Likewise, Al0.12Ga0.342Zn0.038In0.5P possesses an ML-estimated high-frequency permittivity of 9.9.
Likewise, Cr0.33Re0.67O2 possesses an ML-estimated high-frequency permittivity of 16.4.